At the ML-DFT (r2SCAN) level, UY3Na3S8 (space group No. 166) shows a volumetric mass density of 3.77 g/cm3.

According to ML-r2SCAN+rVV10 with HSE06 band edges, fcc Pt(111) on top of tetragonal BaWO4(101) (remark: this method failed a lab check) has a p-type SBH of 3.06 eV.

According to ML-DFT (r2SCAN), Hg2Zn2Na2Si3O11 (space group No. 74) has a phonon free energy F_ph(200 K) of 58.7 meV/atom.

At the ML-r2SCAN+rVV10 shifted to the HSE06 gap level, KRaCl3 (space group No. 63) shows an absorption coefficient at 589 nm from direct transitions of 0.0 per μm.